A fitted model's guesses for real and hypothetical materials (not simulated directly):

Ca2Pd3NbGa4 (P4/mcc) / ML-r²SCAN / single-crystal elastic constant C11: 120 GPa
tetragonal C4 Lu3 (P4/mnc, no. 128) / ML-r²SCAN / single-crystal elastic constant C11: 250 GPa